Li4 O5 U1 (space group I4/m), hydrogen interstitial (H_i) | ML-HSE (remark: further charges may be stable) | transition level below conduction band (+1/0) 1.5 eV
Ag2 Cl5 K1 Na2 (space group C2/m) | ML-r2SCAN+rVV10 | density 3.4 g/cm³
Ba3 In4 O9 (space group P1) | ML-r²SCAN | net magnetic moment 0.00 μB/atom
Al3 Au1 Co1 Ni1 Sc3 (space group P-6) | ML-r²SCAN | log moment slope with log volume 4.4